Ga2Hf2MgMo2O14 (space group P-1)
functional: ML-DFT (r2SCAN)
estimated E_g: 2.68 eV

amorphous SiO2/HfO2 gate stack with 75% Sr–25% Eu oxide dipole layer
functional: ML-DFT (r2SCAN)
remark: a learned potential made the glass; this method failed a lab check; the HfO2 is largely crystalline
threshold voltage shift: -1.008 V

B2H11N2Na (space group P21/c)
functional: ML-hybrid DFT (HSE06)
high-frequency relative permittivity: 2.31

O8PoSn3 (space group R-3m)
functional: ML-r2SCAN+rVV10
formation enthalpy: -1.60 eV per atom

ordered Hf0.5Zr0.5O2(110) surface (space group P21)
functional: ML-DFT (r2SCAN)
specific surface energy: 1.61 J/m2

CrF5 (space group C2/c)
functional: ML-r2SCAN+U+rVV10
effective mass of holes: 14.9 m_0

In8Zn(115) surface (space group Fmmm)
functional: ML-DFT (r2SCAN)
vacuum work function: 3.97 eV

LaScO3/Sr0.5Pb0.5Zr0.5Sn0.5O3 on SrHfO3(001)
functional: an ML model of a dielectric-dependent hybrid with spin–orbit coupling
remark: this method failed a lab check
E_c(second layer) - E_c(first layer): -1.24 eV

Y(TeO3)Cl (space group Pnma)
functional: ML-DFT (r2SCAN)
ε(0): 9.5

α-Ge3N4(10-10) with a scheelite-type ZrGeO4(103) overlayer
functional: ML-r2SCAN+rVV10 with HSE06 band edges
E_v(film) - E_v(substrate): -1.79 eV

monolayer TiS3 supported on Ti2CCl2
functional: ML-r2SCAN+rVV10 with HSE06 band edges
remark: this method failed a lab check
electron injection barrier: 0.33 eV

GaMnNb6 (space group Pm-3)
functional: ML-DFT (r2SCAN)
estimated E_g: 0.00 eV